Rough figures, taken from calculations and perturbed at random

Within approximate DFT-HSE06, Ge on C's site next to Mg on C's site in C [Fd-3m] is found to have a binding energy (Ge_{C}[0] + Mg_{C}[0] → (Ge_{C}–Mg_{C})[0], energy released on pairing) of 3.04 eV.
Within approximate DFT-HSE06, a substitutional sodium impurity at the zinc site complexed with a zinc monovacancy in zinc-blende ZnS [F-43m] (remark: Na_Zn–v_Zn can rearrange into a lower defect) is found to have a binding energy (E_F = E_v + E_g/2, energy released on pairing) of -0.47 eV.
Within approximate DFT-HSE06, a substitutional silicon impurity at the indium site complexed with interstitial hydrogen in bixbyite In2O3 [Ia-3] is found to have a binding energy (Si_{In}[+1] + H_{i}[+1] → (Si_{In}–H_{i})[+2], energy released on pairing) of 0.02 eV.
Within approximate DFT-r2SCAN, interstitial antimony diffusion in rhombohedral LaAlO3 (+3 charge state) is found to have a three-dimensional migration energy of 1.74 eV.